Estimates, from a fitted model

# ML-estimated thermal conductivity [W/(cm K)]; ML-estimated melting point [kelvin]; ML-estimated rigidity modulus [GPa]; ML-estimated enthalpy of formation [eV atom⁻¹]; ML-estimated modulus of elasticity [GPa]
LiY0.47Yb0.53F4 0.029, 1300, 38.8, -3.98, 103
TaNa4N3 (Ibca, orthorhombic) 0.035, 1200, 27.7, -0.63, 69
Si3N3.97C0.03 0.57, 2300, 136, -1.21, 347
La2FeSe4 0.012, 1700, 28.1, -1.73, 73
MnONb 0.15, 1900, 87, -1.56, 224
Zr1.12Ir0.9702Ni0.0098Sb0.9 0.08, 2100, 71, -1.01, 183
In8Se3.25Cu11.75 0.25, 860, 28.9, -0.14, 79
Hf2Dy2S7 0.010, 1900, 43.5, -2.05, 107
TlH 0.20, 380, 7.6, 0.23, 19.7
GaInCdTe4 0.013, 1000, 16.4, -0.45, 41.6
Sn3Ba4S10 0.009, 1300, 19.3, -1.47, 49.2
Cr3TaSrSe7 0.009, 1500, 29.7, -1.00, 74
Ba5Ge5S12 0.012, 1300, 17.7, -1.40, 45.4
Lu2Si2S7 0.024, 1500, 25.8, -1.49, 70
Mn3La2P7 0.029, 1500, 54, -0.87, 131
Zn2Ge (Fm-3m) 0.26, 790, 34.0, -0.04, 86
calcium ferrite-type Sc2SrO4 0.044, 2400, 84, -3.73, 208
TaSe1.6S0.4 0.062, 1500, 28.2, -0.97, 71
WK2NCl5 (Pnma, orthorhombic) 0.0070, 660, 7.5, -1.42, 18.9
Ba2Sb 0.014, 1500, 16.3, -1.02, 40.4
Dy2ZnGe2 0.14, 1800, 59, -0.80, 143
GeHfS3 0.019, 1300, 21.7, -1.20, 52
Ge2As2Se3S2 0.013, 710, 14.1, -0.27, 34.3
MnMg3LiO6 0.040, 1800, 87, -2.58, 209
NiHg3Te2Ir2Se5 0.0071, 1000, 19.1, -0.28, 52
GdIn3Se6 0.0076, 1200, 20.6, -1.00, 52
Ag2BrCl3 0.0038, 500, 6.5, -0.49, 17.6
NaLaGe2O6 0.022, 1500, 43.0, -2.53, 110
CsYW2O8 0.025, 1600, 38.0, -2.71, 97
Sr0.2Cd0.8F2 (Fm-3m) 0.016, 1300, 30.8, -2.79, 81
LiY0.2Lu0.8F4 0.038, 1100, 35.4, -4.03, 91